Surrogate-model predictions for real and hypothetical materials.

ML-r²SCAN+rVV10 with HSE06 band edges gives a scandium arsenide (100) contact to ε-GaSe(0001) (remark: this method failed a lab check) a hole barrier of 1.22 eV. ML-r²SCAN+rVV10 with HSE06 band edges gives a copper(100) contact to rhombohedral gallium oxide (0001) (remark: this method failed a lab check) a hole barrier of 3.24 eV. ML-r²SCAN+rVV10 with HSE06 band edges gives a vanadium(110) contact to lanthanum oxytelluride (103) (remark: this method failed a lab check) a hole barrier of 1.96 eV. ML-r²SCAN+rVV10 with HSE06 band edges predicts that P-3m1 Ta2C(0001) on Cmcm Ta3N5(001) (remark: this method failed a lab check) has a hole barrier of 2.14 eV. ML-r²SCAN+rVV10 with HSE06 band edges predicts that a niobium diantimonide (10-1) contact to hexagonal molybdenum disulfide (0001) (remark: this method failed a lab check) has a hole barrier of 0.74 eV. ML-r²SCAN+rVV10 with HSE06 band edges gives a PtCoO2(0001) contact to tetragonal germanium dioxide (100) (remark: this method failed a lab check) a hole barrier of 3.14 eV. ML-r²SCAN+rVV10 with HSE06 band edges gives P63/mmc Nb2AlC(0001) on Fm-3m Na2Te(111) (remark: this method failed a lab check) a hole barrier of 2.83 eV. ML-r²SCAN+rVV10 with HSE06 band edges predicts that a dimolybdenum boride (101) contact to zinc selenide (110) (remark: this method failed a lab check) has a hole barrier of 1.66 eV.